A fitted model's guesses for possibly hypothetical materials:

Calculations on Ca3Ga7Au2 in R-3m, No. 166 with ML-DFT-r2SCAN yield a shear sound velocity of 2.16 km s⁻¹.
Calculations on HfTiRuRh3 in I4/mmm, No. 139 with ML-DFT-PBEsol yield a magnitude of the spin polarisation of the Fermi-level density of states of 3.7 %.
With ML-DFT-r2SCAN, we obtain for Ti6Al8V3Ni in P63/mmc a Θ_D of 600 K.
With ML-DFT-r2SCAN, we obtain for La2SnS in R3m, No. 160 a C12 of 39 GPa.